Surrogate-model predictions

[ML-HSE06] InGaZnO4 (P2/m), S at a site normally held by O as a nearest neighbour of the B_Zn substitutional defect, an ordered alloy: fixed-charge binding energy for B_Zn(+1) + S_O(0) → B_Zn–S_O(+1) = 0.52 eV